# Surrogate-model predictions for materials that may not exist (not simulated directly)

## orthorhombic AuCuSe8Ti4 in Pnma, orthorhombic
ML-r²SCAN+rVV10 results
ħω_p: 1.21 eV

## cubic NbNi4Ru in F-43m, cubic
ML-r2SCAN results
ħω_p: 3.09 eV

## trigonal AsCuTe in P-3m1, trigonal
ML-r²SCAN+rVV10 results
ħω_p: 3.80 eV

## trigonal Eu3H4Li8N6 in P-3m1, trigonal
ML-r2SCAN results
ħω_p: 0.65 eV